Approximate values from a learned model for possibly hypothetical materials

Compound & Theory & Remark & Predicted Tauc gap [eV] \\
\hline
amorphous Hf64Mg36 oxynitride with 79% N & ML-r2SCAN with HSE06's shift & a learned potential made the glass; this method failed a lab check & 3.0 \\
a-Ge0.65Si0.23Sr0.12O1.74N0.09 & ML-r2SCAN with HSE06's shift & a learned potential made the glass; this method failed a lab check & 4.6 \\
amorphous Si47Ga33B20 oxide & ML-r2SCAN with HSE06's shift & a learned potential made the glass; this method failed a lab check & 5.1 \\
a-Se69Zr28As3 & ML-r2SCAN with HSE06's shift & a learned potential made the glass; this method failed a lab check & 1.8 \\
a-HfO2-La2O3-Al2O3 (23.3 mol% La2O3 and 13.7 mol% Al2O3, balance HfO2) & ML-r2SCAN with HSE06's shift & a learned potential made the glass; this method failed a lab check & 5.6 \\
a-La2O3-HfO2-TiO2-Y2O3 (33.3 mol% La2O3, 24.1 mol% TiO2 and 8.5 mol% Y2O3, balance HfO2) & ML-r2SCAN with HSE06's shift & a learned potential made the glass; this method failed a lab check & 4.7 \\
amorphous Ag25As35Se40 & ML-r2SCAN with HSE06's shift & a learned potential made the glass; this method failed a lab check & 0.7 \\
a-Te67As20Se13 & ML-r2SCAN with HSE06's shift & a learned potential made the glass; this method failed a lab check & 0.6 \\
a-Se62Te34As4 & ML-r2SCAN with HSE06's shift & a learned potential made the glass; this method failed a lab check & 0.9 \\
a-Nb2O5-TeO2-SiO2-B2O3 (33.8 mol% SiO2, 21.4 mol% Nb2O5 and 8.4 mol% B2O3, balance TeO2) & ML-r2SCAN with HSE06's shift & a learned potential made the glass; this method failed a lab check & 4.0 \\
a-Te59S23Ge12As6 & ML-r2SCAN with HSE06's shift & a learned potential made the glass; this method failed a lab check & 0.7 \\
amorphous N64Zr36 oxide & ML-r2SCAN with HSE06's shift & a learned potential made the glass; this method failed a lab check & 4.3 \\
a-ZrO2-Al2O3 (25.8 mol% Al2O3, balance ZrO2) & ML-r2SCAN with HSE06's shift & a learned potential made the glass; this method failed a lab check & 5.3 \\
a-Ge50Sb19Se19Te12 & ML-r2SCAN with HSE06's shift & a learned potential made the glass; this method failed a lab check & 0.4 \\
a-GeO2-WO3-In2O3 (38.8 mol% WO3 and 17.6 mol% In2O3, balance GeO2) & ML-r2SCAN with HSE06's shift & a learned potential made the glass; this method failed a lab check & 4.2 \\
a-Al2O3-Ta2O5-TiO2 (36.1 mol% TiO2 and 27.9 mol% Ta2O5, balance Al2O3) & ML-r2SCAN with HSE06's shift & a learned potential made the glass; this method failed a lab check & 4.4 \\
a-In2O3-SnO2-ZnO-ZrO2 (29.9 mol% In2O3, 19.5 mol% ZnO and 19.5 mol% ZrO2, balance SnO2) & ML-r2SCAN with HSE06's shift & a learned potential made the glass; this method failed a lab check & 2.7 \\
a-BO0.66N0.56 & ML-r2SCAN with HSE06's shift & a learned potential made the glass; this method failed a lab check & 5.2 \\
amorphous S13Ge12Ag53Te22 & ML-r2SCAN with HSE06's shift & a learned potential made the glass; this method failed a lab check & 0.9 \\
a-Sn52S23Te17As8 & ML-r2SCAN with HSE06's shift & a learned potential made the glass; this method failed a lab check & 0.4 \\
a-Si0.58B0.33Mg0.09O0.43N0.88 & ML-r2SCAN with HSE06's shift & a learned potential made the glass; this method failed a lab check & 4.7 \\
a-TaO1.25N0.83 & ML-r2SCAN with HSE06's shift & a learned potential made the glass; this method failed a lab check & 3.3 \\
amorphous Al2O3/TiO2-doped HfO2 (7 mol% Al2O3 and 2.1 mol% TiO2) & ML-r2SCAN with HSE06's shift & a learned potential made the glass; this method failed a lab check & 5.0 \\
a-S54Y35Ti11 & ML-r2SCAN with HSE06's shift & a learned potential made the glass; this method failed a lab check & 2.8 \\